Neural-network predictions for materials that may not exist:

intermetallic Sc4Ir2Zn3 [C2/m, no. 12] by ML-r2SCAN → volume-normalised absorption cross-section of a small spherical particle in water over 400–700 nm 17.3 μm²/μm³